Estimated by a model fitted to DFT

formula & functional & ideal work of separation [J/m^2] \\
\hline
Pm-3m LaPb3(111) on P4/nmm InBi(001) & ML-r2SCAN+rVV10 & 0.69 \\